According to ML-DFT (r2SCAN), Ir₂Mg₂Nb (No. 65) has a bulk modulus of 123 GPa.
According to ML-hybrid DFT (HSE06), Sr2YAgAsBr5 (P3m1) has a predicted energy gap of 2.16 eV.
At the ML-r²SCAN+rVV10 level, AgF₅S (No. 62) shows an effective mass of electrons of 1.39 mₑ.
At the ML-DFT (r2SCAN) level, AlLa₂NbRu (No. 12) shows a modulus of elasticity in shear of 23.9 GPa.
At the ML-r²SCAN+rVV10 level, GaS monolayer/Ru(0001) shows a W_ad (unrelaxed) of 1.23 J/m2.
At the ML-DFT (r2SCAN) level, Mo7N (C2/m) shows a predicted energy gap of 0.00 eV.
According to ML-hybrid DFT (HSE06), F₈NaSr₂Y(118) (No. 119) (from the bulk band edges) has a VBM depth below vacuum of 9.67 eV.
At the ML-r²SCAN with HSE06 band edges level, a carbon-for-oxygen substitution (CO) in hexagonal perovskite Ba₅O₁₅Ta₄ (at the allowed chemical potentials that minimize its formation energy) (remark: further charges may be stable) shows a midgap formation energy of 2.97 eV.
According to ML-DFT (r2SCAN), the (101) surface of V2Mg (P4/n) has a work function φ of 3.73 eV.
According to ML-hybrid DFT (HSE06), thallium iridate (No. 74) has a predicted energy gap of 0.00 eV.
According to ML-r²SCAN+rVV10 with HSE06 band edges, Fm3̄m Cs₂GeF₆(111) contacted by Fddd TiSi₂(001) (remark: this method failed a lab check) has a φ_Bn of 1.26 eV.
At the ML model of a learned potential level, non-crystalline Si₁₉As₁₅Te₃₉Se₂₇ (at.%) shows a density of 4.25 g/cm³.
At the ML-DFT (r2SCAN) level, K2Ge2O5 (Pnna) shows an effective mass of electrons of 0.47 mₑ.
According to ML-r²SCAN with HSE06's shift, non-crystalline La₂O₃–Y₂O₃ (91 mol% La₂O₃, 9 mol% Y₂O₃) (remark: a learned potential made the glass; this method failed a lab check) has a predicted Tauc bandgap E_g of 4.88 eV.
According to ML-G0W0 with spin-orbit coupling, AgCuPtS₂ (No. 36) has a predicted energy gap of 0.48 eV.
According to ML-r²SCAN+rVV10, CsMnSe₃U (No. 63) has a predicted energy gap of 0.00 eV.
According to ML-DFT (r2SCAN), amorphous Si77Mg19Ti4 oxynitride with 31% N (remark: a learned potential made the glass) has a predicted band gap (tail states included) of 2.44 eV.
According to an ML model of a learned potential, non-crystalline Ge₃Si₁₅Se₇₅S₇ (at.%) has a density of 3.47 g/cm³.
At the ML-r²SCAN with HSE06 band edges level, LaSn3 on diamond(111) (remark: this method failed a lab check) shows a φ_Bn of 4.07 eV.
At the ML-r²SCAN+rVV10 level, a neutral vacant oxygen site (VO) in Ba₂Bi₂Cu₂O (No. 194) (O-rich regime) shows a formation energy E_f of 4.31 eV.
According to ML-DFT (r2SCAN), the Al_Ti–Ti_Al double antisite in AlCTi₂ (No. 194) (charge: 0) has an energy required to interchange two atoms on nearby lattice sites of 3.13 eV.
According to ML-r²SCAN+rVV10 with HSE06 band edges, monolayer BiOCl on RhTe2 (remark: this method failed a lab check) has a φ_Bn of 0.44 eV.
At the ML-r²SCAN with HSE06 band edges level, a native oxygen interstitial (Oᵢ) in BBe₂FO₃ (No. 4) (remark: further charges may be stable) shows an acceptor level (0/−1) above E_v of 3.59 eV.
According to ML-r²SCAN+D3, amorphous As42Si17S20Se21 (remark: a learned potential made the glass) has an energy of formation of -0.19 eV per atom.